Machine-learning estimates, not calculations

Ba replacing a Ga atom paired with Na substituting for Ga in wurtzite GaN was studied in ML-estimated HSE06, where its binding energy (positive if they attract) (Ba_Ga(0) + Na_Ga(-1) → Ba_Ga–Na_Ga(-1)) equals 0.96 eV. A complex of gallium replacing a carbon atom and germanium in place of one silicon atom in 4H-SiC was studied in estimated HSE06 (remark: shallow levels aren't counted), where its E(+1/0) − E_VBM equals 0.63 eV.